* S₄O₉ (R3̄, rhombohedral): ML-r2SCAN+D4 predicted E_g 3.6 eV
* molybdenum trioxide (100) covered by Ba₂Nb₅O₉(001): ML-r2SCAN+rVV10 (remark: this method failed a lab check) work of separation 1.7 J m⁻²
* a-In₃₄Sn₃Ge₃₄Se₂₉: ML-r2SCAN+rVV10 (remark: a learned potential made the glass) mass per unit volume 5.7 g/cm3
* Ti₁₂CoGa₃ (P4/mmm, tetragonal): ML-r2SCAN E_f -0.3 eV/atom